Estimated by a model fitted to DFT

Within ML-predicted r²SCAN+rVV10, orthorhombic Y3Ge5(010) deposited on hexagonal WSe2(0001) (remark: this method failed a lab check: work of separation) is found to have a work of separation of 0.46 J/m².

Fd-3m YRh2(110) on I4/mmm TiAl3(112) was studied in ML-predicted r²SCAN+rVV10, where its work of separation equals 3.88 J/m².

orthorhombic ScSi(111) deposited on SnSe(010) (Cmcm) was studied in ML-predicted r²SCAN+rVV10 (remark: this method failed a lab check: work of separation), where its work of separation equals 0.91 J/m².

hexagonal Nb3Se4(10-10) deposited on orthorhombic LaRh(010) was studied in ML-predicted r²SCAN+rVV10, where its work of separation equals 1.27 J/m².

Fm-3m PbS(100) on Fm-3m CaF2(110) was studied in ML-predicted r²SCAN+rVV10, where its work of separation equals 0.44 J/m².

Within ML-predicted r²SCAN+rVV10, orthorhombic Zr2Se(010) deposited on hexagonal Co(10-10) is found to have a work of separation of 3.63 J/m².

Within ML-predicted r²SCAN+rVV10, Pnma Ir3Si4(100) on Pm-3m CsPbCl3(100) (remark: this method failed a lab check: work of separation) is found to have a work of separation of 0.79 J/m².

Within ML-predicted r²SCAN+rVV10, cubic LuRh2(110) deposited on tetragonal Ta5Si3(110) is found to have a work of separation of 5.27 J/m².

Within ML-predicted r²SCAN+rVV10, hexagonal Zn(10-10) deposited on cubic Ra(100) is found to have a work of separation of 1.05 J/m².

tetragonal InGaAs2(112) [zincblende (110)] deposited on tetragonal Cu2CdSnS4(001) was studied in ML-predicted r²SCAN+rVV10, where its work of separation equals 0.42 J/m².

Within ML-predicted r²SCAN+rVV10, orthorhombic NiB(111) deposited on rhombohedral PtCoO2(0001) is found to have a work of separation of 5.44 J/m².

tetragonal CuAl2(101) deposited on orthorhombic NdRhO3(001) was studied in ML-predicted r²SCAN+rVV10 (remark: this method failed a lab check: work of separation), where its work of separation equals 3.29 J/m².

orthorhombic TaIrTe4(001) deposited on cubic Pd(111) was studied in ML-predicted r²SCAN+rVV10, where its work of separation equals 1.75 J/m².

Within ML-predicted r²SCAN+rVV10, cubic MgO(100) deposited on tetragonal ZnIn2Se4(001) is found to have a work of separation of 0.65 J/m².

hexagonal Ti2AlC(0001) deposited on monoclinic Te2O5(001) was studied in ML-predicted r²SCAN+rVV10 (remark: this method failed a lab check: work of separation), where its work of separation equals 4.07 J/m².

Within ML-predicted r²SCAN+rVV10, Fm-3m SrO(100) on P42/mcm AgTaF6(001) is found to have a work of separation of 0.97 J/m².

Within ML-predicted r²SCAN+rVV10, orthorhombic Y3Ge5(001) deposited on cubic MgAu(111) is found to have a work of separation of 1.69 J/m².

I-42d CuGaS2(110) on F-43m TmNiSb(110) was studied in ML-predicted r²SCAN+rVV10, where its work of separation equals 1.44 J/m².

Within ML-predicted r²SCAN+rVV10, tetragonal Ba4As2O(001) deposited on rhombohedral ZnPtF6(01-12) is found to have a work of separation of 1.54 J/m².

Within ML-predicted r²SCAN+rVV10, orthorhombic Au2O3(010) deposited on rhombohedral LiCoO2(0001) is found to have a work of separation of 1.79 J/m².

Within ML-predicted r²SCAN+rVV10, cubic Li(111) deposited on cubic VN(100) is found to have a work of separation of 1.74 J/m².

Within ML-predicted r²SCAN+rVV10, Pm-3m Pd3Sn(110) on F-43m GaP(110) (remark: this method failed a lab check: work of separation) is found to have a work of separation of 2.27 J/m².

orthorhombic Y3Ge5(001) deposited on cubic TaN(100) was studied in ML-predicted r²SCAN+rVV10, where its work of separation equals 1.71 J/m².

hexagonal VB2(10-11) deposited on orthorhombic InVO4(010) was studied in ML-predicted r²SCAN+rVV10 (remark: this method failed a lab check: work of separation), where its work of separation equals 1.51 J/m².

Im-3m Li(110) on Fm-3m SrCl2(111) was studied in ML-predicted r²SCAN+rVV10 (remark: this method failed a lab check: work of separation), where its work of separation equals 0.31 J/m².

tetragonal TaRu(101) deposited on trigonal MgCl2(0001) was studied in ML-predicted r²SCAN+rVV10 (remark: this method failed a lab check: work of separation), where its work of separation equals 0.28 J/m².

Within ML-predicted r²SCAN+rVV10, rhombohedral TlBiS2(10-14) deposited on cubic K2S(110) is found to have a work of separation of 0.67 J/m².

TiSi2(010) (Fddd) deposited on cubic RhSi(111) was studied in ML-predicted r²SCAN+rVV10, where its work of separation equals 3.75 J/m².

Within ML-predicted r²SCAN+rVV10, tetragonal Ba2CaWO6(112) deposited on cubic AgBr(100) is found to have a work of separation of 0.76 J/m².

Within ML-predicted r²SCAN+rVV10, Pm-3m MgAu(111) on I4/m Ga2Te5(100) (remark: this method failed a lab check: work of separation) is found to have a work of separation of 1.01 J/m².

Within ML-predicted r²SCAN+rVV10, cubic ThTe(110) deposited on orthorhombic LaAsTe(001) (remark: this method failed a lab check: work of separation) is found to have a work of separation of 1.12 J/m².

Within ML-predicted r²SCAN+rVV10, hexagonal Ti(10-10) deposited on cubic Pb(111) is found to have a work of separation of 2.41 J/m².